Predictions of a model fitted to DFT for real and hypothetical materials (not calculations)

| crystal | method | Wad (unrelaxed) [J/m²] |
|---|---|---|
| monolayer PbI2 on Bi(0001) | ML-r²SCAN+rVV10 | 0.21 |
| single-layer PdSe₂ supported on NiSi₂ (111) | ML-r²SCAN+rVV10 | 1.84 |
| single-layer Bi₂Te₃ supported on Y (0001) | ML-r²SCAN+rVV10 | 3.52 |
| single-layer WSSe (S side down) supported on Sn (101) | ML-r²SCAN+rVV10 | 0.36 |
| single-layer WSSe (Se side down) supported on Y (0001) | ML-r²SCAN+rVV10 | 1.45 |
| single-layer Sb₂Te₃ supported on NbC (100) | ML-r²SCAN+rVV10 | 0.68 |
| single-layer SnS supported on TaN (110) | ML-r²SCAN+rVV10 | 3.93 |
| single-layer TiS₃ supported on V (110) | ML-r²SCAN+rVV10 | 6.46 |
| single-layer MoSi₂N₄ supported on Cd (0001) | ML-r²SCAN+rVV10 | 0.35 |
| monolayer BiOBr on In(001) | ML-r²SCAN+rVV10 | 0.29 |
| single-layer Bi₂Se₃ supported on Sb (011̄2) | ML-r²SCAN+rVV10 | 0.34 |
| single-layer PtS₂ supported on Y (101̄0) | ML-r²SCAN+rVV10 | 5.84 |
| single-layer WSSe (Se side down) supported on Mg (0001) | ML-r²SCAN+rVV10 | 0.38 |
| single-layer WSSe (S side down) supported on Ru (0001) | ML-r²SCAN+rVV10 | 1.46 |
| monolayer BiOI on ZrSiTe | ML-r²SCAN+rVV10 | 0.22 |
| single-layer PtTe₂ supported on RhTe₂ | ML-r²SCAN+rVV10 | 0.53 |
| single-layer MoSi₂N₄ supported on AuAl₂ (111) | ML-r²SCAN+rVV10 | 0.30 |
| single-layer WS₂ supported on Cr (110) | ML-r²SCAN+rVV10 | 1.73 |
| single-layer MoSSe (Se side down) supported on Pb (100) | ML-r²SCAN+rVV10 | 0.38 |
| single-layer arsenene supported on Pb (111) | ML-r²SCAN+rVV10 | 0.41 |
| monolayer WSe2 on IrTe2 | ML-r²SCAN+rVV10 | 0.32 |
| monolayer α-In2Se3 (octahedral In down) on Ir(100) | ML-r²SCAN+rVV10 | 3.50 |
| single-layer GaS supported on Co (101̄0) | ML-r²SCAN+rVV10 | 0.86 |
| single-layer WSSe (S side down) supported on TiTe₂ | ML-r²SCAN+rVV10 | 0.27 |